Estimates for ideal, clean interfaces

ML-predicted r2SCAN+rVV10 gives a tetragonal MoO₂ (101)/tetragonal Pa (110) junction an ideal work of separation of 4.39 J m-2.
ML-predicted r2SCAN+rVV10 predicts that a hexagonal Sm (0001)/hexagonal TaGe₂ (0001) junction has an ideal work of separation of 3.01 J m-2.
ML-predicted r2SCAN+rVV10 gives a cubic ScPd₃ (111)/hexagonal Nb₂AlC (0001) junction an ideal work of separation of 4.44 J m-2.
ML-predicted r2SCAN+rVV10 gives a cubic TiRu (110)/cubic YMg (111) junction an ideal work of separation of 2.7 J m-2.
ML-predicted r2SCAN+rVV10 gives Rh(001) on IrO2(101) (rutile structure) (remark: this method has passed no lab check, and failed one on pairs that react) an ideal work of separation of 3.36 J m-2.
ML-predicted r2SCAN+rVV10 predicts that a cubic LuMg (110)/cubic TbHg (110) junction has an ideal work of separation of 2.42 J m-2.
ML-predicted r2SCAN+rVV10 predicts that a trigonal TiS₂ (0001)/tetragonal YPO₄ (100) junction has an ideal work of separation of 0.36 J m-2.
ML-predicted r2SCAN+rVV10 predicts that an In (101) coating on Nb₂C (01−12) (anti-CdI2 type) (remark: this method has passed no lab check, and failed one on pairs that react) has an ideal work of separation of 2.62 J m-2.
ML-predicted r2SCAN+rVV10 gives I-42d AgAlTe2(110) on R-3m Sr2NI(10-14) an ideal work of separation of 0.7 J m-2.
ML-predicted r2SCAN+rVV10 gives a cubic YRh₂ (100)/cubic RbF (100) junction (remark: this method failed a lab check: work of separation) an ideal work of separation of 0.8 J m-2.
ML-predicted r2SCAN+rVV10 predicts that a cubic Ti₃AlN (110)/cubic SrF₂ (110) junction (remark: this method failed a lab check: work of separation) has an ideal work of separation of 1.65 J m-2.
ML-predicted r2SCAN+rVV10 gives an orthorhombic Zn₂SnO₄ (001) [spinel (100)]/tetragonal RbN₃ (001) junction an ideal work of separation of 0.77 J m-2.